Estimates for ideal, clean interfaces

When Ni3Se2(10-11) [R32] deposited on AgCl(100) [Fm-3m] is calculated with surrogate r2SCAN+rVV10 (remark: this method failed a lab check: work of separation), the work of separation is 0.7 J/m².
We ran surrogate r2SCAN+rVV10 on MgCu2(100) [Fd-3m] deposited on Ca4P2O(001) [I4/mmm] (remark: this method failed a lab check: work of separation) and found that its work of separation is 1.4 J/m².
We ran surrogate r2SCAN+rVV10 on ThP(100) [Fm-3m] deposited on InF3(11-20) [R-3c] (remark: this method failed a lab check: work of separation) and found that its work of separation is 2.1 J/m².
When NbC(100) [Fm-3m] deposited on RbCl(100) [Fm-3m] is calculated with surrogate r2SCAN+rVV10 (remark: this method failed a lab check: work of separation), the work of separation is 0.4 J/m².